Surrogate-model predictions

We ran estimated HSE06 on diffusion of Si-site I via Si vacancies in 3C-carborundum (q=+1) and found that its migration barrier is 5.86 eV.

When a vacancy of O next to interstitial F in monoclinic ZrO2 in P21/c is calculated with ML-estimated HSE06, the E_b (> 0 is attractive) for v_{O}⁰ + Fᵢ⁻ → (v_{O}-Fᵢ)⁻ is 0.75 eV.